Machine-learning estimates for materials that may not exist (not simulated directly)

[ML-DFT (r2SCAN)] ZnCoMn4N2 (P-6m2): shear modulus = 88 GPa
[ML-r²SCAN+rVV10] Nd2SnTe4Mo (Pmc21): shear modulus = 35.5 GPa
[ML-DFT (r2SCAN)] Hf4GeF2 (Cmcm): shear modulus = 59 GPa
[ML-DFT (r2SCAN)] RhCoAs6 (C2/m): shear modulus = 85 GPa